Neural-network predictions for possibly hypothetical materials (not calculations).

Q: What does ML-r2SCAN+rVV10 give for Nb1 Si4 Ta1 (space group P6222)?
A: The bulk modulus K is 192 GPa.